At the ML-r2SCAN+rVV10 level, WBaS₄ [Pnma] shows a phonon contribution to the Helmholtz free energy (T = 200 K) of 9.2 meV per atom.
At the ML-r2SCAN with spin–orbit coupling level, Mg₃Se₂S [Cc] shows a spin splitting of the valence band of 0.00 meV.